Surrogate-model predictions

Compound; Functional; Remark; Result
film of Ga (111) on NdS₂ (100); estimated r2SCAN+rVV10; this method failed a lab check: work of separation; work of separation (WoS) 0.94 J m-2
film of SnS (100) on tetragonal BaTiO₃ (210); estimated r2SCAN+rVV10; -; work of separation (WoS) 0.8 J m-2
P63/mmc NiAs(10-11) on R-3m AgScO2(11-20); estimated r2SCAN+rVV10; this method failed a lab check: work of separation; work of separation (WoS) 0.94 J m-2
film of TiCoSb (100) on BiOBr (001); estimated r2SCAN+rVV10; -; work of separation (WoS) 0.88 J m-2
R-3 ZnSnF6(01-12) on P-3m1 HfSe2(0001); estimated r2SCAN+rVV10; -; work of separation (WoS) 0.15 J m-2
film of AlAs (110) on NaYS₂ (0001); estimated r2SCAN+rVV10; -; work of separation (WoS) 0.27 J m-2
Pm-3m YPt3(110) on C2/m BiSe2(100); estimated r2SCAN+rVV10; this method failed a lab check: work of separation; work of separation (WoS) 2.61 J m-2
film of SrMg₂N₂ (0001) on CuInO₂ (011̄2); estimated r2SCAN+rVV10; -; work of separation (WoS) 1.16 J m-2
IrSi (011) covered by Sc (0001); estimated r2SCAN+rVV10; this method has passed no lab check, and failed one on pairs that react; interfacial cleavage energy 4.59 J m-2
RuAl(110) on Nb2C(0001) (anti-CdI2 structure); estimated r2SCAN+rVV10; this method has passed no lab check, and failed one on pairs that react; interfacial cleavage energy 5.04 J m-2
Pnnm CuSe2(101) on Pbcn Rh2S3(100); estimated r2SCAN+rVV10; this method failed a lab check: work of separation; work of separation (WoS) 1.31 J m-2
film of Ti₃AlN (100) on Ba₃SnO (100); estimated r2SCAN+rVV10; -; work of separation (WoS) 1.45 J m-2
KCl (001) covered by Cu (111); estimated r2SCAN+rVV10; this method failed a lab check: a work of adhesion's change between two substrates; interfacial cleavage energy 0.37 J m-2
P63/mmc Re(10-11) on I4/mmm BaO2(110); estimated r2SCAN+rVV10; this method failed a lab check: work of separation; work of separation (WoS) 1.62 J m-2
P63/mmc Zr(10-11) on Pm-3m Ti3InN(100); estimated r2SCAN+rVV10; -; work of separation (WoS) 3.74 J m-2
film of Tm₂O₂S (0001) on AlAsO₄ (0001); estimated r2SCAN+rVV10; -; work of separation (WoS) 1.33 J m-2
film of Ho (0001) on Sr₂Ge (100); estimated r2SCAN+rVV10; this method failed a lab check: work of separation; work of separation (WoS) 1.38 J m-2
Pnma PtSi(100) on R3m NiS(11-20); estimated r2SCAN+rVV10; -; work of separation (WoS) 1.67 J m-2
film of WB₂ (101̄2) on HoMg (110); estimated r2SCAN+rVV10; -; work of separation (WoS) 3.21 J m-2
corundum-structured Ga₂O₃ (0001) covered by Re (0001); estimated r2SCAN+rVV10; this method failed a lab check: a work of adhesion's change between two substrates; interfacial cleavage energy 1.44 J m-2
P63mc InN(11-20) on R3m GeTe(11-20); estimated r2SCAN+rVV10; -; work of separation (WoS) 0.99 J m-2
film of Pd₂Si (101̄0) on TiW (110) [bcc (110)]; estimated r2SCAN+rVV10; -; work of separation (WoS) 4.32 J m-2
film of Mg (101̄1) on CoAl (110); estimated r2SCAN+rVV10; -; work of separation (WoS) 2.44 J m-2
Fd-3m SrPd2(100) on Fm-3m Rh2P(100); estimated r2SCAN+rVV10; -; work of separation (WoS) 2.94 J m-2